ML-r2SCAN predicts that FeVB₂ in Amm2 has an interband ε2 (0.75 eV) of 42.5. ML-r2SCAN gives ordered Hf₀.₅Zr₀.₅Ag₅ in Cmmm a reflectance (dip in reflectance) of 53.5 %. ML-r2SCAN predicts that Rh4PdSb3 in Pm has an elastic constant (C66) of 62.8 GPa. ML-r²SCAN+U predicts that Li₂MnV₂O₇ in P2₁/c has a gap slope with pressure of -62 meV/GPa. ML-r²SCAN+rVV10 gives Sr₂Fe₂O₂Te₃ in C2/m an elastic constant (C12) of 31 GPa. ML-r2SCAN predicts that LiZnSb in P4/nmm has an elastic constant (C13) of 25 GPa. ML-r2SCAN gives Sr₂Pt₉P₁₆ in I4̄m2 a daylight through a 10 nm film of 30.0 %. ML-r²SCAN+U predicts that Bi₂NiGeO₆ in R3 has a log moment slope with log volume of 0.03.